Crystal  Symmetry  Case  Functional  Remark  Result
melt-quenched amorphous Co₀.₇₂Nb₀.₀₉P₀.₁₉  -  -  ML-DFT (r2SCAN)  a learned potential made the glass  mass density 8.22 g/cc
GaHf₄Sb₃  R3  (11-20) surface plane  ML-DFT (PBEsol)  -  surface energy γ 1.35 J/m²
SnMgAs₂  I-42d  -  ML-DFT (r2SCAN)  -  mh* 0.48 m0
junction between Ga₀.₉₃₇₅In₀.₀₆₂₅Sb and InSb₀.₀₆₂₅As₀.₉₃₇₅ on InAs(001)  -  -  ML-HSE06+SOC  this method failed a lab check  conduction-band edge of InAs₀.₉₃₇₅Sb₀.₀₆₂₅ above that of In₀.₀₆₂₅Ga₀.₉₃₇₅Sb -0.86 eV
FeRa₂BaH₈  P-3m1  -  ML-DFT (r2SCAN)  -  mh* 9.1 m0
GaKGeSe₄  Pnnm  germanium vacancy diffusion, ion charge: 1, path: the easiest  ML-HSE06 on a learned potential's paths  -  migration energy barrier 1.00 eV
junction between β-Sc₁.₇₅Al₀.₂₅O₃ and β-Al₁.₂₅In₀.₂₅Ga₀.₅O₃ on β-Al₀.₇₅Ga₁.₂₅O₃(−201)  -  -  an ML model of a dielectric-dependent hybrid+SOC  this method failed a lab check  conduction-band edge of β-Al₁.₂₅In₀.₂₅Ga₀.₅O₃ above that of β-Al₀.₂₅Sc₁.₇₅O₃ -0.55 eV
Cd(0001) deposited on K-terminated KMgF₃(001)  -  -  ML-r2SCAN+rVV10 with HSE06 band edges  -  electron Schottky barrier 4.78 eV